Rough figures, taken from calculations and perturbed at random

{"compound": "monoclinic HfO2", "system": "Zr-Sr pair (Zr_Hf–Sr_Hf)", "method": "approximate HSE", "remark": "the host may rearrange around Sr_Hf–Zr_Hf(+1); the host may rearrange around Sr_Hf(+1)", "binding energy (positive if they attract) (Sr_Hf(+1) + Zr_Hf(0) → Sr_Hf–Zr_Hf(+1)) [eV]": -0.32}
{"compound": "2H-WSe2", "system": "P-P pair (P_Se–P_Se)", "method": "approximate HSE", "remark": "P_Se–P_Se(-2) has its parts in two layers", "binding energy (positive if they attract) (P_Se(-1) + P_Se(-1) → P_Se–P_Se(-2)) [eV]": -0.32}
{"compound": "β-Si3N4", "space_group": "P63/m", "system": "vacancy of N next to interstitial H", "method": "approximate HSE", "binding energy (positive if they attract) (v_N(-1) + H_i(-1) → v_N–H_i(-2)) [eV]": 1.18}
{"compound": "tetragonal SrTiO3", "space_group": "I4/mcm", "system": "Sc on Ti's site next to interstitial H", "method": "approximate HSE", "remark": "sensitive to the host's soft mode; the perfect host can distort, which the reference lacks", "binding energy (positive if they attract) (Fermi level at the host's own trapped hole's level) [eV]": -0.09}
{"compound": "rutile GeO2", "space_group": "P42/mnm", "system": "F on O's site next to Si on Ge's site", "method": "approximate HSE", "binding energy (positive if they attract) (Fermi level at the conduction band's bottom) [eV]": 0.07}
{"compound": "A-type La2O3", "system": "H-Hf pair (H_i–Hf_La)", "method": "approximate HSE", "binding energy (positive if they attract) (Fermi level at the host's own trapped hole's level) [eV]": 0.71}
{"compound": "ZnGaInO4", "space_group": "#10", "system": "N-Mg pair (N_O–Mg_Zn), an ordered alloy", "method": "approximate HSE", "binding energy (positive if they attract) (between neutral defects) [eV]": -0.12}
{"compound": "zircon-type ZrSiO4", "system": "vacancy-La pair (V_O–La_Zr)", "method": "approximate HSE", "binding energy (positive if they attract) (La_Zr(-1) + v_O(0) → La_Zr–v_O(-1)) [eV]": 0.72}
{"compound": "beta-Ga2O3", "space_group": "C2/m", "system": "Ca on Ga's site next to Fe on Ga's site", "method": "approximate HSE", "binding energy (positive if they attract) (Ca_Ga(0) + Fe_Ga(+1) → Ca_Ga–Fe_Ga(+1)) [eV]": 0.5}
{"compound": "bixbyite In2O3", "system": "H-Zr pair (H_i–Zr_In)", "method": "approximate HSE", "binding energy (positive if they attract) (between neutral defects) [eV]": -0.31}
{"compound": "diamond (C)", "system": "Mg-Mg pair (Mg_C–Mg_C)", "method": "approximate HSE", "remark": "Mg_C–Mg_C(+2) is lower with its parts further apart; Mg_C–Mg_C(+2) may not be converged; a lower state of Mg_C–Mg_C(+2) may be missing", "binding energy (positive if they attract) (Fermi level at the valence band's top) [eV]": 3.44}
{"compound": "4H-SiC", "system": "vacancy-Ti pair (V_C–Ti_Si)", "method": "approximate HSE", "binding energy (positive if they attract) (Ti_Si(0) + v_C(+1) → Ti_Si–v_C(+1)) [eV]": 1.7}
{"compound": "zincblende GaP", "system": "vacancy-Cd pair (V_Ga–Cd_Ga)", "method": "approximate HSE", "remark": "Cd_Ga–v_Ga can rearrange into a lower defect; v_Ga can rearrange into a lower defect", "binding energy (positive if they attract) (Cd_Ga(-1) + v_Ga(-3) → Cd_Ga–v_Ga(-4)) [eV]": -0.9}
{"compound": "monoclinic ZrO2", "space_group": "P21/c", "system": "Hf on Zr's site next to a vacancy of Zr", "method": "approximate HSE", "remark": "the host may rearrange around Hf_Zr–v_Zr(-1); Hf_Zr–v_Zr can rearrange into a lower defect; the host may rearrange around v_Zr(-1); v_Zr can rearrange into a lower defect", "binding energy (positive if they attract) (Hf_Zr(0) + v_Zr(-1) → Hf_Zr–v_Zr(-1)) [eV]": 0.17}
{"compound": "MgO", "space_group": "Fm-3m", "system": "interstitial H next to interstitial H", "method": "approximate HSE", "binding energy (positive if they attract) (H_i(-1) + H_i(+1) → H_i–H_i(0)) [eV]": 1.9}
{"compound": "BN", "space_group": "#216", "system": "Be-Be pair (Be_B–Be_B)", "method": "approximate HSE", "remark": "a level of Be_B–Be_B(0) may be missing", "binding energy (positive if they attract) (between neutral defects) [eV]": 1.04}
{"compound": "low quartz (SiO2)", "system": "vacancy-S pair (V_Si–S_O)", "method": "approximate HSE", "binding energy (positive if they attract) (S_O(0) + v_Si(0) → S_O–v_Si(0)) [eV]": 6.57}
{"compound": "ordered Hf0.5Zr0.5O2", "space_group": "#7", "system": "Y-C pair (Y_Hf–C_O), an ordered alloy", "method": "approximate HSE", "binding energy (positive if they attract) (between neutral defects) [eV]": 2.17}
{"compound": "c-Si", "system": "Sn-N pair (Sn_Si–N_Si)", "method": "approximate HSE", "binding energy (positive if they attract) (N_Si(0) + Sn_Si(0) → N_Si–Sn_Si(0)) [eV]": 0.04}
{"compound": "diamond-cubic Ge", "space_group": "#227", "system": "Li-Ga pair (Li_i–Ga_Ge)", "method": "approximate HSE", "binding energy (positive if they attract) (Ga_Ge(-1) + Li_i(+1) → Ga_Ge–Li_i(0)) [eV]": 0.54}
{"compound": "cubic Sc2O3", "space_group": "#206", "system": "Si-N pair (Si_Sc–N_O)", "method": "approximate HSE", "binding energy (positive if they attract) (Fermi level at the conduction band's bottom) [eV]": 0.66}
{"compound": "zincblende Si0.5Ge0.5", "system": "vacancy-P pair (V_Ge–P_Ge), an ordered alloy", "method": "approximate HSE", "remark": "P_Ge–v_Ge(+1) can rearrange into a lower defect; P_Ge–v_Ge can rearrange into a lower defect; v_Ge(0) can rearrange into a lower defect", "binding energy (positive if they attract) (P_Ge(+1) + v_Ge(0) → P_Ge–v_Ge(+1)) [eV]": 0.02}
{"compound": "cubic BAs", "system": "C-As pair (C_As–As_B)", "method": "approximate HSE", "remark": "As_B–C_As can rearrange into a lower defect", "binding energy (positive if they attract) (As_B(0) + C_As(-1) → As_B–C_As(-1)) [eV]": 1.33}
{"compound": "Cu2O", "space_group": "Pn-3m", "system": "Mg on Cu's site next to a vacancy of O", "method": "approximate HSE", "remark": "Mg_Cu–v_O(+1) has rearranged away from the named sites", "binding energy (positive if they attract) (Fermi level at the valence band's top) [eV]": 0.14}